Estimated by a model fitted to DFT

- 4H-SiC [P63mc], Sn on C's site next to a vacancy of C: ML-predicted DFT-HSE06 (remark: shallow levels aren't counted) (0/−1) charge transition level above the VBM 2.62 eV
- baddeleyite-type HfO₂, (Cuᵢ–As_O) defect complex: ML-predicted DFT-HSE06 (remark: shallow levels aren't counted) (+7/+6) charge transition level above the VBM 1.13 eV